Estimates, from a fitted model

# ML-estimated bulk modulus [GPa]; ML-estimated thermal conductivity [W m⁻¹ K⁻¹]; ML-estimated ΔH_f [eV/atom]; ML-estimated shear modulus [GPa]
CaSn5 | 46 22.3 -0.32 17
Cr2B2N | 270 23.2 -0.55 190
K0.79Bi1.21O3 | 75 3.80 -1.28 31
Mn5Zn2Ag3F17 | 80 1.61 -2.47 27
Ca2RbAlSi2 | 38 1.86 -0.46 25
ordered Al0.6Ga0.4Sb | 57 16.2 -0.25 31
K2Er4H4O9 | 90 2.27 -2.77 43
Ta0.09Nb2.91Al | 180 11.9 -0.19 43
Ga2Si4Pb3O14 | 90 2.16 -2.42 46
FeNd2O4 | 140 2.72 -3.07 58
Ni3.04Al0.88Ta0.076Zr0.004 | 180 21.2 -0.40 80
Cl9EuO4P3 | 15 1.18 -1.79 7.3
CuGa0.21Cr0.79O2 | 160 3.70 -1.70 61
Eu0.02Yb0.98 | 16 1.41 -0.04 10
EuMgGe3 | 52 7.8 -0.50 32
Zn0.96Cu0.024Sr0.006Pb0.01CO3 | 120 3.31 -1.68 50
Al2NiB6Se4S9 | 31 3.13 -0.62 18
CoPd1.8Pt1.2 | 210 64 -0.08 72
CeCdGe | 67 1.87 -0.64 38
K4CdBr6 | 15 0.64 -1.80 7.7
CeRu2P2 | 120 9.9 -1.08 80
V0.03Ta0.97Si0.93 | 220 18.0 -0.53 120
cubic Sc0.92Zr0.3F3.08 (space group Pm-3m) | 75 3.36 -3.95 39
ScAg3F6 | 58 0.89 -2.36 13
CoSe3P | 34 5.2 -0.31 20
P2CSe | 14 6.7 0.32 9
monoclinic GdCI (space group C2/m) | 37 5.6 -1.00 18
HfC0.4835B0.4835 | 210 43.8 -0.97 150
LiSc0.99Cr0.01SiO4 | 130 5.1 -3.33 71
Fe5Te3S3 | 43 3.51 -0.37 21
K2NaBO3 | 46 1.35 -2.22 18
CaSn7Pt2 | 80 16.7 -0.49 30